Task: estimate the ML-r2SCAN+rVV10 result for Cs6Tl3Ge4 (C2/c).
Answer: Young's modulus 18.0 GPa

Q: What does ML-DFT-r2SCAN give for Si8GaGe7B16 (P1)?
A: The Young's modulus is 268 GPa.